{"compound": "NaCuVO4", "space_group": "Imma", "method": "ML-r²SCAN", "elastic modulus c13 [GPa]": 59}
{"compound": "SmTi₂Si₂", "space_group": "#194", "method": "ML-r²SCAN", "elastic modulus c13 [GPa]": 60}
{"compound": "Hf₃Nb₂Co₅Ni₂₂", "space_group": "#123", "method": "ML-r²SCAN", "elastic modulus c13 [GPa]": 165}
{"compound": "Sr2InHfO6", "space_group": "P21/c", "method": "ML-r²SCAN", "elastic modulus c13 [GPa]": 101}
{"compound": "La₂Pt₄InSi₃", "space_group": "#115", "method": "ML-r²SCAN", "elastic modulus c13 [GPa]": 124}
{"compound": "LaYNi₄Sn₂", "space_group": "#187", "method": "ML-r²SCAN", "elastic modulus c13 [GPa]": 54}
{"compound": "Zr₂Sc₂CBi₂", "space_group": "#2", "method": "ML-r²SCAN", "elastic modulus c13 [GPa]": 45}
{"compound": "Ta₄Co₂SiAs₂N₂", "space_group": "#11", "method": "ML-r²SCAN", "elastic modulus c13 [GPa]": 147}
{"compound": "Mg₂BeTe₂S", "space_group": "#36", "method": "ML-r²SCAN+rVV10", "elastic modulus c13 [GPa]": 34}
{"compound": "Nb₂₁Fe₃Sn₇B₈", "space_group": "#12", "method": "ML-r²SCAN", "elastic modulus c13 [GPa]": 107}
{"compound": "Ba₅Rh₂", "space_group": "#15", "method": "ML-r²SCAN", "elastic modulus c13 [GPa]": 13}
{"compound": "CaRhPt₂", "space_group": "#65", "method": "ML-r²SCAN", "elastic modulus c13 [GPa]": 105}
{"compound": "La₆Y₁₀Co₃Ag", "space_group": "#123", "method": "ML-r²SCAN", "elastic modulus c13 [GPa]": 26}
{"compound": "Y₄Ti₄ZnCdN₆", "space_group": "#166", "method": "ML-r²SCAN", "elastic modulus c13 [GPa]": 71}
{"compound": "ScZr2Cu3", "space_group": "P4/mmm", "method": "ML-r²SCAN", "elastic modulus c13 [GPa]": 92}
{"compound": "Ag₇SbSe₆", "space_group": "#146", "method": "ML-r²SCAN+rVV10", "elastic modulus c13 [GPa]": 39}
{"compound": "Hf₁₂Ir₃PtN₄", "space_group": "#129", "method": "ML-r²SCAN", "elastic modulus c13 [GPa]": 135}
{"compound": "Mo₃MnGa₂C₂", "space_group": "#156", "method": "ML-r²SCAN", "elastic modulus c13 [GPa]": 139}
{"compound": "Al₄In₃GaSb₈", "space_group": "#160", "method": "ML-r²SCAN+rVV10", "elastic modulus c13 [GPa]": 27}
{"compound": "RhIr₃Sb₄", "space_group": "#6", "method": "ML-r²SCAN", "elastic modulus c13 [GPa]": 127}
{"compound": "Ca₂Fe₄CB₃", "space_group": "#38", "method": "ML-r²SCAN", "elastic modulus c13 [GPa]": 47}
{"compound": "LaAuPd", "space_group": "#194", "method": "ML-r²SCAN", "elastic modulus c13 [GPa]": 63}
{"compound": "Ba₃RhSe₅", "space_group": "#160", "method": "ML-r²SCAN", "elastic modulus c13 [GPa]": 25}
{"compound": "BaMn₂AgGeF₁₂", "space_group": "#5", "method": "ML-r²SCAN+U", "elastic modulus c13 [GPa]": 34}
{"compound": "Sr₂InSn₃", "space_group": "#65", "method": "ML-r²SCAN", "elastic modulus c13 [GPa]": 28}
{"compound": "Y₄Mg₄Cu₃Ni₂Rh₃", "space_group": "#164", "method": "ML-r²SCAN", "elastic modulus c13 [GPa]": 65}
{"compound": "Sr₂Ag₃Sn₆", "space_group": "#189", "method": "ML-r²SCAN", "elastic modulus c13 [GPa]": 38}
{"compound": "BaSr8As6", "space_group": "R-3", "method": "ML-r²SCAN+rVV10", "elastic modulus c13 [GPa]": 21}
{"compound": "Sr8Mg2ScIn", "space_group": "Amm2", "method": "ML-r²SCAN", "elastic modulus c13 [GPa]": 12}
{"compound": "La₃Pd₈Au", "space_group": "#160", "method": "ML-r²SCAN", "elastic modulus c13 [GPa]": 89}
{"compound": "Nd₂Zn₅Sn", "space_group": "#63", "method": "ML-r²SCAN", "elastic modulus c13 [GPa]": 46}
{"compound": "Ac₆Hf₅Ti₉As₈N₁₂", "space_group": "#65", "method": "ML-r²SCAN", "elastic modulus c13 [GPa]": 75}